Neural-network predictions for known or invented materials

Ba0.5Ca0.5Zr0.75Hf0.25O3/SrGeO3 on CaSn0.25Ti0.75O3(001) | an ML model of a dielectric-dependent hybrid with spin–orbit coupling (remark: this method failed a lab check) | hole barrier from the first layer into the second -0.30 eV
GePbSTe (P6_3/mmc), (0001) slab, from the bulk band edges | ML-HSE06 hybrid DFT | ionization potential 4.14 eV
Ca3O7Sn2 (Cmc2_1) | ML-r2SCAN meta-GGA | static dielectric constant 13.9
Ag2PtY3 (P4/mmm), (0 0 1) slab | ML-r2SCAN meta-GGA | surface energy 1.19 J/m2
La2P3Pd6 (P-62m), (10-10) slab | ML-r2SCAN meta-GGA | work function 3.25 eV
amorphous W79Mo21 oxynitride with 60% N | ML-r²SCAN with HSE06's shift (remark: a learned potential made the glass; this method failed a lab check) | predicted Tauc gap 2.76 eV
Ca7H12I2 (P-6) | ML-r2SCAN meta-GGA | formation energy -0.82 eV/atom
AsNbO5 (P-1), (0 1 0) slab | ML-r2SCAN meta-GGA | surface energy 0.74 J/m2